The numbers that follow are not calculations or measurements: all are machine-learned estimates of what the specified method would give. Some random noise has been added.

The entry for N substituting for Si with a substitutional Y atom as its nearest neighbour in Si (Fd-3m) records the estimated HSE06 binding energy (drop in energy from two distant neutral defects to one neutral pair) as 3.18 eV.
Entry for Ge at a site normally held by Si at the interface between ZrGe and Si(111) (remark: an idealized interface): estimated r2SCAN segregation energy (dopant energy at the best interface site minus that inside the semiconductor) = -0.2 eV.
Next is a film of Pd(111) on polar orthorhombic hafnia-type ZrO2(210) with F at a dose of 1.3e15 cm^-2 at the interface (remark: not checked against measurements), where estimated r2SCAN puts the film-substrate work of separation (including relaxation, with the impurity remaining on the surface where it is more stable) at 1.1 J/m2.
Method: estimated HSE06; property: complex binding energy (sum of the two neutral formation energies minus that of the neutral pair); structure: β-Si3N4 with Au occupying one Si site sitting right next to the Se-on-N substitution; value: 6.1 eV.
Density functional theory with estimated HSE06 puts the neutral binding energy (referenced to the two isolated neutral defects, positive if pairing is favoured) for the Pt_i defect with N on the O sublattice as its nearest neighbour in litharge-type SnO at about 0.3 eV.
The entry for substitutional Ru and a single Zr interstitial in adjacent positions in the germanium lattice records the estimated HSE06 neutral binding energy (referenced to the two isolated neutral defects, positive if pairing is favoured) as about 2.02 eV.
Here the neutral-state binding energy for La at a site normally held by Si in the first coordination shell of an extra Ta atom between lattice sites in silicon is given by estimated HSE06 as 2.9 eV.
If estimated HSE06 is used for a single Na interstitial attached to the vacancy-centred Be2V cluster in germanium (remark: all defects neutral), the resulting interstitial trapping energy is 2.7 eV.
[estimated HSE06] The pair binding energy (neutral charge states, negative if unbound) for the first-neighbour pair formed by Cu at an interstitial site and a substitutional Cr atom in Si (Fd-3m) is 3.02 eV.
